Neural-network predictions for known or invented materials:

With ML-r²SCAN, we obtain for TeTiNiAu in F-43m, No. 216 a −ε′/ε″ (633 nm) of 0.02.